Learned estimates of DFT results for real and hypothetical materials.

crystal  symmetry  case  functional  remark  result
strontium tin selenide SrSnSe2  Pmc21, No. 26  -  ML-DFT-HSE06  -  predicted band gap Eg 0.8 eV
film of V3Ni on amorphous ZrO2  -  -  ML-DFT-r2SCAN  a learned potential made the glass  work of separation with slabs frozen at the interface geometry 3.4 J/m2
AlMgYGeO6  C2, No. 5  -  ML-DFT-r2SCAN  -  conduction-band effective mass 0.4 m0
Zr5Ge2Sb2(100) surface  Cmce, No. 64  -  ML-DFT-r2SCAN  -  adsorption energy of H2O calculated with the r²SCAN functional -0.9 eV
intermetallic LaCoSn5  P4/mmm, No. 123  Sn–La antisite pair, charge: 0  ML-DFT-r2SCAN  -  defect formation energy E_form of a closely spaced antisite pair 1.7 eV
ScP on top of GaN(000-1)  -  -  ML-r2SCAN with HSE06 band edges  this method failed a lab check  n-type barrier height 0.3 eV
barium silver aluminum oxide Ba2AgAlO4  P21, No. 4  -  ML-DFT-HSE06  -  predicted band gap Eg 3.7 eV
TiN(100) (Fm-3m)/Au(111) (Fm-3m) stack  -  -  ML-r2SCAN+rVV10  this method failed a lab check  ideal work of separation (W_sep) 1.6 J/m2
zirconium tungsten ruthenium phosphide Zr2WRu5P2  Pmm2, No. 25  -  ML-DFT-r2SCAN  -  plasma frequency 2.5 eV
bismuth diselenide(20-1) surface  C2/m, No. 12  from the bulk band edges  ML-r2SCAN+rVV10  -  VBM depth below vacuum 5.2 eV
ZrTe5(010) (Cmcm)/AlN(0001)A (P63mc) stack, lattice match 3  -  -  ML-r2SCAN+rVV10  this method failed a lab check  ideal work of separation (W_sep) 1.0 J/m2
intermetallic TaScSr2(112) surface  I4/mmm, No. 139  -  ML-DFT-r2SCAN  -  γ_surf 0.6 J/m2
AgSm3GeS7  P63, No. 173  -  ML-DFT-r2SCAN  -  εs 15
BiInO3  R3c  Bi migration by the vacancy mechanism, charge: 2, path: the easiest  ML-HSE06 on a learned potential's paths  -  diffusion barrier 2.3 eV
YOF(0001) (R-3m)/MoTe2(0001) (P63/mmc), lattice match 2  -  -  ML-r2SCAN+rVV10 with HSE06 band edges  -  valence band offset of YOF with respect to MoTe2 -2.4 eV
amorphous W56N44 at 2.512 g/cm³  -  -  ML-r2SCAN+rVV10  a learned potential made the glass  Young's modulus 288 GPa
copper scandium tin telluride CuScSnTe3  Pnma, No. 62  temperature: 300  ML-r2SCAN+rVV10  -  directionally averaged lattice thermal conductivity κl at room temperature for a monoisotopic composition (Peierls–Boltzmann equation, r2SCAN) 0.7 W/(m K)
Tl3As4OCl6F7  P1  -  ML-DFT-HSE06  -  ion-clamped dielectric constant 3.0
scandium indium aluminum oxide ScIn2AlO6  R3, No. 146  -  ML-DFT-r2SCAN  -  conduction-band effective mass 0.4 m0
glassy La0.49Y0.32Si0.19O1.59  -  -  ML-DFT-r2SCAN  a learned potential made the glass  formation energy per atom (ΔEf) -3.5 eV atom⁻¹
Pr2O5C  Cmcm, No. 63  -  ML-DFT-r2SCAN  -  conduction-band effective mass 1.2 m0
glassy lanthanum zinc oxynitride (La0.62Zn0.38O1.019N0.194)  -  -  ML-DFT-r2SCAN  a learned potential made the glass  dielectric constant κ (static) 24
strontium lanthanum tungsten oxide Sr2LaWO6  P-1, No. 2  -  ML-r2SCAN+U  -  effective mass of a hole (m*h) 6 m0
CoSF  P2/m, No. 10  neutral Co-site vacancy, Co-rich  ML-DFT-r2SCAN  -  formation energy 1.3 eV
aluminum yttrium nitride Al7YN8  Cm, No. 8  N-on-Al antisite defect  ML-DFT-HSE06  further charges may be stable  transition level ε(0/+) measured from the VBM 1.7 eV
cobalt zinc antimonide CoZnSb  F-43m, No. 216  (110)-oriented surface  ML-DFT-r2SCAN  -  γ_surf 1.1 J/m2
neptunium trichloride  C2/m, No. 12  -  ML-r2SCAN+rVV10  without LO-TO splitting  highest-frequency Γ mode without LO–TO splitting 251 1/cm
amorphous Si41Ca29Al18B12 oxide  -  -  ML-DFT-r2SCAN  a learned potential made the glass  dielectric constant κ (static) 7.1
NbN(100) (Fm-3m) contact on Ba2ZnAs2(110) (Ibam), lattice match 2  -  -  ML-r2SCAN+rVV10 with HSE06 band edges  this method failed a lab check  n-type barrier height 0.5 eV
barium pyrovanadate  Cm, No. 8  -  ML-DFT-r2SCAN  -  shear modulus 20 GPa
glassy Hf0.71Sr0.19Si0.1O1.81  -  -  ML-r2SCAN+rVV10  a learned potential made the glass  Young's modulus 113 GPa
Hg2GeS4  I-4, No. 82  -  ML-r2SCAN+rVV10  without LO-TO splitting  highest-frequency Γ mode without LO–TO splitting 388 1/cm